Surrogate-model predictions for known or invented materials (not first-principles results)

ML-r2SCAN meta-GGA run on face-centered cubic Ag, isolated Bi solute atom finished: E_sol relative to the pure solute element = 0.58 eV